Note: every value here is a machine-learned estimate of the named method's result; none was calculated or measured. Some random noise has been added.

Here the best-site segregation energy (interface minus semiconductor interior) for the nickel interstitial in the interfacial region of Be (hcp)/SiGe(001) (remark: an idealized interface) is given by surrogate r²SCAN as -1.8 eV.
[surrogate r²SCAN] The dopant segregation energy (best interface site relative to the semiconductor interior, negative if the interface is preferred) for substitutional boron on the Si site at the interface that Si(001) forms with Y5Ge3 (remark: an idealized interface) is -0.8 eV.
[surrogate r²SCAN] The dopant segregation energy (positive if the dopant prefers the semiconductor interior to every interface site) for nitrogen on a host lattice site at the interface of SiGe(001) with an overlayer of Na (bcc) (remark: an idealized interface) is about -0.90 eV.
When tellurium on a host lattice site at the plane of contact between ScPd3 and Si(111) (remark: an idealized interface) is treated with surrogate r²SCAN, the dopant segregation energy is -1.5 eV.
The surrogate r²SCAN result for the segregation energy (minimum dopant energy over interface sites minus its energy within the semiconductor) of a single scandium interstitial at the interface between Ta2B and Si(111) (remark: an idealized interface) is about -3.1 eV.
Going by surrogate r²SCAN, the minimum segregation energy (interface minus semiconductor interior, at the most favourable site) for one silver atom in an interstitial position placed at the Ca-on-SiGe(110) interface (remark: an idealized interface) should be -2.1 eV.
What does surrogate r²SCAN give for the solute segregation energy (energy with the dopant at its preferred interface site less that with it in the semiconductor) of the nitrogen-on-Si substitution at an interface site in the HfZn2/Si(110) stack (remark: an idealized interface)? -2.7 eV.
System: the NiP/Si(110) interface with one manganese atom in an interstitial position (remark: an idealized interface); functional: surrogate r²SCAN; bulk-to-interface segregation energy: about -1.77 eV.
The surrogate r²SCAN prediction for the dopant segregation energy (positive if the dopant prefers the semiconductor interior to every interface site) of interstitial molybdenum at the buried interface of a-Lu0.8Nb0.2O1.7-covered Ge(001) (remark: an idealized interface; a learned potential made the glass) is -2.31 eV.
We report the surrogate r²SCAN segregation energy per atom (most stable interface position minus a position inside the semiconductor) for a-HfSiO4 on Si(001) with one sulfur atom in an interstitial position at the interface (remark: an idealized interface; a learned potential made the glass) as -2.8 eV.
Surrogate r²SCAN | a substitutional aluminum atom where LaCu2 (relaxed from COD 1524225) meets Ge(110) (remark: an idealized interface) | segregation energy (negative when the best interface site is more stable than a site inside the semiconductor) | about -0.6 eV
For reference, the surrogate r²SCAN interfacial segregation energy (energy at the preferred interface site, taking the semiconductor interior as zero) for a single chromium interstitial at the Ge(111) face beneath a layer of Li (remark: an idealized interface) is -1.2 eV.
For gallium on the Ge sublattice at the interface of Be (hcp) on Ge(110) (remark: an idealized interface), the surrogate r²SCAN dopant segregation energy is about -0.2 eV.
Surrogate r²SCAN interface segregation energy (lowest-energy interface site minus semiconductor bulk site) for a single iron interstitial at the Si(001) face beneath a layer of Pt3In (remark: an idealized interface): -1.5 eV.
Modelling substitutional nitrogen on the Si site placed at the Re (hcp)-on-SiGe(001) interface (remark: an idealized interface) with surrogate r²SCAN, one finds that the interface segregation energy (lowest-energy interface site minus semiconductor bulk site) is -2.4 eV.
Note that the surrogate r²SCAN bulk-to-interface transfer energy (dopant energy at the best interface site minus that in the semiconductor) for antimony occupying one Ge site at the interface between Nb5Si3 and Ge(001) (remark: an idealized interface) is -1.6 eV.
